| Formula | Space group | System | Method | Remark | Transition level above valence band (+1/0) [eV] |
|---|---|---|---|---|---|
| RbK5As2 | P3m1 | N on As's site | ML-HSE06 | further charges may be stable | 0.63 |
| C8H6O2N2S4 | P-1 | H interstitial (H_i) | ML-DD-RSH-CAM | further charges may be stable | 1.51 |
| B4C | R-3m | N on the C site (N_C) | ML-DD-RSH-CAM | further charges may be stable | 1.56 |
| KBiO(SO4) | P-1 | Cu on the O site (Cu_O) | ML-r2SCAN with HSE06 band edges | further charges may be stable | 2.68 |
| KSrF3 | P63/mmc | F vacancy | ML-r2SCAN with HSE06 band edges | further charges may be stable | 6.87 |
| AgMgGaTe3 | Cm | Sc on the Mg site (Sc_Mg) | ML-HSE06 | further charges may be stable | 1.02 |
| Ca5Mg5CdS11 | C2/m | Ca interstitial (Ca_i) | ML-r2SCAN+rVV10 with HSE06 band edges | further charges may be stable | 3.22 |
| B2O2S | Cm | Be on the B site (Be_B) | ML-HSE06 | further charges may be stable | 0.34 |